Estimates, from a fitted model

Each compound, then its ML-estimated volume per atom [Å³]
SmH₄C₅Br₂O₇ 13.9
CuK 33
Cs₂SnAg₂S₄ (P4₂/mcm, no. 132) 29
H8Ga9CN2Br 14.4
K₅FePbO₅ 19.7
Tl₂Cd₂Se₃O₁₂ (P2₁, no. 4) 15.7
SbCSe2N2OF5 17.4
SeGe₆ 22
DyBe₂ 15.6
Ge₃Cu₃Sn₂P₆ 19.2
PrSCl 24
P₀.₉₂Hg₀.₀₈ 21
Li₂ZnO₂ 9.7
Rb₃BiO 34
CaRu2Si2 16.9
Al₂Fe₃Cl₁₂ 24